Estimates for ideal, clean interfaces

When TeO₂(101) covered by MoB(001) is calculated with estimated r2SCAN+rVV10 (remark: this method failed a lab check: work of separation), the interface separation energy is 1.2 J m-2.